| Formula | Space group | Theory | Interband imaginary permittivity ε″ at 0.75 eV |
|---|---|---|---|
| LaGaGeSi2 | I4mm | ML-DFT (r2SCAN) | 52 |
| BCuMgNi$_{2}$ | P4/mmm, No. 123 | ML-DFT (r2SCAN) | 40 |
| LaIn4Sn | F-43m | ML-DFT (r2SCAN) | 102 |
| Ca$_{8}$Pd$_{3}$Rh | P4/mmm, No. 123 | ML-DFT (r2SCAN) | 37 |
| Y5Au4Zn | R-3 | ML-DFT (r2SCAN) | 55 |
| P$_{2}$Pd$_{7}$Sn | I4/mmm, No. 139 | ML-DFT (r2SCAN) | 39 |
| Bi$_{7}$Ir$_{8}$SbZr$_{20}$ | R$\bar{3}$, No. 148 | ML-DFT (r2SCAN) | 36 |
| Ag$_{2}$Pd$_{8}$Se | Immm, No. 71 | ML-DFT (r2SCAN) | 57 |
| BiCo$_{6}$Os$_{12}$ | Im$\bar{3}$, No. 204 | ML-DFT (r2SCAN) | 81 |
| NiSiTi | P$\bar{6}$2m, No. 189 | ML-DFT (r2SCAN) | 42 |
| Ir$_{2}$LaTaV | I$\bar{4}$m2, No. 119 | ML-DFT (r2SCAN) | 35 |
| Nb$_{4}$Ni | Fmmm, No. 69 | ML-DFT (r2SCAN) | 83 |
| AlC$_{7}$Ca$_{3}$Cr$_{3}$Fe$_{6}$ | R3m, No. 160 | ML-DFT (r2SCAN) | 31 |
| LaNi$_{4}$Sb$_{2}$ | P4$_{2}$/mnm, No. 136 | ML-DFT (r2SCAN) | 43 |
| CoHfZn$_{11}$ | C2/m, No. 12 | ML-DFT (r2SCAN) | 55 |
| Tb2CrNi3Sn4 | I4/mmm | ML-DFT (r2SCAN) | 34 |
| CoCuZr | Imma, No. 74 | ML-DFT (r2SCAN) | 55 |
| GePdPt$_{5}$ | P4/mmm, No. 123 | ML-DFT (r2SCAN) | 58 |
| Al$_{4}$CuGa$_{2}$La | P4/mmm, No. 123 | ML-DFT (r2SCAN) | 50 |
| Ag$_{5}$Au$_{7}$Ca$_{4}$LiZn$_{2}$ | P1, No. 1 | ML-DFT (r2SCAN) | 62 |
| Co$_{2}$Cu$_{6}$Pd$_{3}$ | R$\bar{3}$m, No. 166 | ML-DFT (r2SCAN) | 55 |
| SrZn2Au3 | Cmmm | ML-DFT (r2SCAN) | 40 |
| Sr4LaHfMg4Al4 | Fmmm | ML-DFT (r2SCAN) | 43 |
| LaLiSbO | I4mm | ML-DFT (r2SCAN) | 3.2 |
| Mg3Ag3Zn2Ge | P-62m | ML-DFT (r2SCAN) | 60 |
| La$_{2}$Ni$_{4}$Si$_{3}$Zn | P$\bar{4}$m2, No. 115 | ML-DFT (r2SCAN) | 42 |
| ZrMo | Pm-3m | ML-DFT (r2SCAN) | 29 |
| CuLa$_{4}$Pt$_{16}$Si | Pc, No. 7 | ML-DFT (r2SCAN) | 48 |
| YAlGa4 | Pmma | ML-DFT (r2SCAN) | 93 |
| Ge$_{3}$InSn$_{4}$Y$_{2}$ | P$\bar{4}$m2, No. 115 | ML-DFT (r2SCAN) | 76 |
| NiIr2Se4 | Fd-3m | ML-r2SCAN+rVV10 | 25 |
| AuNi$_{4}$Ta$_{2}$Y$_{5}$ | P4/mbm, No. 127 | ML-DFT (r2SCAN) | 48 |